Neural-network predictions for materials that may not exist (not simulated directly).

Calculations on Cu5Bi6 [Immm] with ML-DFT-r2SCAN yield a Drude plasma energy ħΩ_p of 5.34 eV.